These calculated values have been blurred a little, so none is exact.

In approximate r²SCAN+rVV10, the ideal work of separation (W_sep) associated with P4/mmm TiAlN2(001) [rock salt (100)] on P63/mmc Pr(0001) is 1.8 J/m2.
When I4/mcm Ta2Si(101) on Fm-3m NdSe(100) is treated with approximate r²SCAN+rVV10, the ideal work of separation (W_sep) is about 2.1 J/m2.
Estimated ideal work of separation (W_sep) for W5Si3(101) on top of monoclinic MoO2(10-1) (approximate r²SCAN+rVV10): about 2.4 J/m2.
Density functional theory with approximate r²SCAN+rVV10 puts the separation work for CuZn(110)/BeO(10−10) (wurtzite type) (remark: this method failed a lab check: a work of adhesion's change between two substrates) at 0.7 J/m2.
The approximate r²SCAN+rVV10 value of the ideal work of separation (W_sep) for Ag2F(01-11) on top of Ni(100) is 1.78 J/m2.
Approximate r²SCAN+rVV10 separation work for Ru(0001)/TaB(101) (CrB type): about 3.9 J/m2.
For a system consisting of Fm-3m LiH(100) on P63/mmc Al5C3N(0001), the approximate r²SCAN+rVV10 ideal work of separation (W_sep) is 1.0 J/m2.
Q: What is the approximate r²SCAN+rVV10 ideal work of separation (W_sep) for ScAl3(100) on top of IrP3(100) (remark: this method failed a lab check: work of separation)? A: about 3.15 J/m2.
Approximate r²SCAN+rVV10 puts the ideal work of separation (W_sep) for P63/mmc WSe2(0001) on R-3m SrCN2(01-12) at 0.51 J/m2.
We report the approximate r²SCAN+rVV10 ideal work of separation (W_sep) for Ba3As14(010) on top of SrY2O4(001) as 0.69 J/m2.
Result for PdS(001) on top of Te2SO7(010), approximate r²SCAN+rVV10 level, ideal work of separation (W_sep): about 0.1 J/m2.
Property: ideal work of separation (W_sep); system: P4/mmm BaNb4O6(001) on Pm-3m NbIr3(100); approximate r²SCAN+rVV10 value: 2.39 J/m2.
